Machine-learning estimates, not calculations

## monoclinic ZrO2, La substituting for Zr next to a N interstitial
surrogate HSE06 results
remark: shallow levels aren't counted
thermodynamic charge transition level (+3/+2) from the valence band: 0.44 eV

## wurtzite GaN, F interstitial paired with interstitial O
surrogate HSE06 results
defect-pair binding energy for F_i(+1) + O_i(0) → F_i–O_i(+1): 1.31 eV

## wurtzite BeO, C on O's site next to Zn on Be's site
estimated HSE06 results
remark: shallow levels aren't counted
-2/-4 charge-state transition energy above the VBM: 9.49 eV

## monoclinic HfO2 in P21/c, F_O-Cu_i complex
ML-predicted HSE06 results
binding energy, neutral complex from neutral partners: 1.45 eV

## bixbyite In2O3, nearest-neighbour configuration of a single N interstitial and K at an interstitial site
ML-HSE06 results
remark: shallow levels aren't counted
+1/0 level, VBM-referenced: 1.72 eV

## zinc-blende ZnSe in F-43m, W_Zn substitutional defect paired with the N_Se substitutional defect at nearest-neighbour distance
ML-estimated HSE06 results
remark: shallow levels aren't counted
location of ε(+1/0) above the valence band edge: 1.66 eV

## β-Ga2O3 in C2/m, Re at a Ga site beside a N atom occupying an O site
ML-predicted HSE06 results
complex binding energy, N_O(+1) + Re_Ga(+2) → N_O–Re_Ga(+3): 0.82 eV

## HfSiO4 in I41/amd, first-neighbour pair formed by Ba at a site normally held by Si and Ge occupying one Hf site
ML-predicted HSE06 results
remark: shallow levels aren't counted
location of ε(-1/-2) above the valence band edge: 2.78 eV

## diamond, single Co atom replacing C in the first coordination shell of substitutional B on the C site
ML-estimated HSE06 results
remark: shallow levels aren't counted
CBM-referenced depth of ε(+2/+1): 5.22 eV

## B4 ZnO, Be substituting for Zn beside an Ag_Zn substitution
estimated HSE06 results
complex binding energy for total charge 0: 0.32 eV

## tetragonal SrTiO3 in I4/mcm, nearest-neighbour pair of the In_Ti substitutional defect and Sr substituting for O
ML-predicted HSE06 results
binding energy when E_F lies at the host's own trapped hole's level: 0.66 eV

## Si-I, nearest-neighbor pair of palladium at a silicon site and indium replacing a silicon atom
surrogate HSE06 results
charge-conserving binding energy for In_Si(0) + Pd_Si(+1) → In_Si–Pd_Si(+1): 1.31 eV